Estimates, from a fitted model

For each compound: ML-estimated energy gap [electron volts]; ML-estimated Young's modulus [GPa]; ML-estimated shear modulus [GPa]; ML-estimated compression modulus [GPa]; ML-estimated formation enthalpy [eV/atom]
Sb1.92Ru0.08O3 2.32 53 22.2 33 -1.4
CaSbPO2 1.74 67 26.9 50 -2.1
cesium thallium bromide Cs3Tl2Br9 2.04 15 5.8 12 -1.3
V0.3Nb0.7Cu3Se4 1.76 55 22.2 39 -0.55
Ba1 Na1 Sb1 Se4 1.88 27 10.5 22 -1.1
Sm(AgS)3 1.77 54 20.5 61 -0.9
RbTb2CuTe4 1.11 49 19.5 36 -1.3
tantalum manganese molybdenum oxide Ta6Mn3Mo2O24 2.30 160 62 150 -2.7
Ag7 As2 Bi1 S10 1.35 33 12.3 41 -0.15
Zn0.4Hg0.6Te 0.50 46 17.5 44 -0.32
strontium aluminum silver telluride SrAlAgTe3 1.63 45 17.7 35 -0.9
Ge2.85Bi3Mo0.15O10.5 3.41 90 35.3 63 -1.6
As2 Ga2 K1 Na1 O9 4.65 74 29.2 52 -2.0
K2 O2 S1 3.81 38 15.0 28 -1.8
Ag3 Er1 Se3 1.07 51 19.6 56 -0.8
B7 La3 Li3 O21 Rb9 5.41 56 21.9 51 -2.7
Ti0.91Eu0.09O2 3.15 210 79 190 -3.3
Ce0.81Sm0.19O1.9 3.16 210 79 190 -3.8
GaCoO3 2.10 270 101 220 -1.8
Cs2AgBiI2Br3.6Cl0.4 2.18 22 8.6 21 -1.2
B2 Fe1 In1 O6 2.73 200 77 180 -2.2
Ru0.99Cl0.01S1.95 1.39 310 131 190 -0.70
Br3 Ge1 H5 N2 Sn1 2.76 18 7.2 13 -0.51
sodium hafnium magnesium nitride Na15Hf5Mg2N13 2.32 100 40.3 75 -0.8